Estimates, from a fitted model

For each compound: ML-estimated highest zone-centre phonon frequency [wavenumbers]; ML-estimated volume per atom [Å³]; ML-estimated Debye θ [kelvin]; ML-estimated thermal conductivity [W/(cm K)]
K3ReSn2Cl11 334 28.8 153 0.0059
HoCr2P7O22 1293 12.85 481 0.0301
HCo2B3O7 2029 8.88 638 0.053
Ir0.06Mn0.94Si 451 12.00 618 0.055
Ba3Cu4Ge4 219 23.6 250 0.087
Sc2FeO4 671 11.89 555 0.057
YMg3AlN4 766 12.32 634 0.0417
C12Sc 1655 8.67 938 0.67
Pd3B2Bi2O9 1202 12.64 300 0.0404
Bi0.01Sm0.99VO2.93 649 11.62 467 0.0443
CdSe2O4 781 15.20 250 0.0183
AgCuC2 1570 14.29 288 0.126
MnSiSe3 548 23.3 211 0.0315
P16H8Br2N2O2 2286 17.48 248 0.0176
CsIn2I7 192 45.6 95.6 0.00332
HfMgN2 613 11.11 570 0.114
K6Na12Cd3P8 277 26.8 275 0.0129
SnIn2S4 317 22.6 237 0.0100
K4Cd2BCl11 609 26.8 189 0.0058
GaGeTe3 (space group R-3) 299 29.8 181 0.0104
Rb2CrCl6 356 26.7 166 0.0087
ZnS2Cl (space group P2_1/c) 464 23.7 226 0.0181
Ca2MnOsO6 (space group P2_1/c) 700 11.63 441 0.0297
Cd0.29Hg0.71Te 152 33.8 142 0.0101